Estimated by a model fitted to DFT

{"formula": "fcc Pt(110)/trigonal Pr2O3(01-11) stack", "xc": "ML-r2SCAN+rVV10", "remark": "this method failed a lab check: work of separation", "work of separation [J/m²]": 2}
{"formula": "fcc Rh(100)/tetragonal PbTiO3(100) stack", "xc": "ML-r2SCAN+rVV10", "remark": "this method failed a lab check: work of separation", "work of separation [J/m²]": 1.8}
{"formula": "C49 ZrSi2(010)/cubic LaRu2(100) stack", "xc": "ML-r2SCAN+rVV10", "work of separation [J/m²]": 4.9}
{"formula": "B2 YAg(110)/fcc Pt(100) stack", "xc": "ML-r2SCAN+rVV10", "work of separation [J/m²]": 4.6}
{"formula": "hexagonal NbN(10-10)/monoclinic MoO2(010) stack", "xc": "ML-r2SCAN+rVV10", "work of separation [J/m²]": 0.8}
{"formula": "Sb(0001) bonded to B-terminated YB2(0001)", "xc": "ML-r2SCAN+rVV10", "remark": "this method has passed no lab check, and failed one on pairs that react", "work of separation [J/m²]": 1.5}
{"formula": "P63/mmc Hf(0001) on Fd-3m HfMo2(110)", "xc": "ML-r2SCAN+rVV10", "work of separation [J/m²]": 4.3}
{"formula": "P6/mmm AlB2(10-12) on Fm-3m Co(111)", "xc": "ML-r2SCAN+rVV10", "work of separation [J/m²]": 3.9}
{"formula": "P-6m2 TaN(10-11) on P-3m1 SrZn2P2(10-11)", "xc": "ML-r2SCAN+rVV10", "remark": "this method failed a lab check: work of separation", "work of separation [J/m²]": 2.3}
{"formula": "CaCu5-type YCo5(0001)/tetragonal CuAl2(110) stack", "xc": "ML-r2SCAN+rVV10", "work of separation [J/m²]": 4.8}
{"formula": "cubic ScPt(110)/tetragonal Mo2B(001) stack", "xc": "ML-r2SCAN+rVV10", "work of separation [J/m²]": 3.7}
{"formula": "tetragonal Y2BiO2(101)/C49 ZrSi2(001) stack", "xc": "ML-r2SCAN+rVV10", "work of separation [J/m²]": 1.3}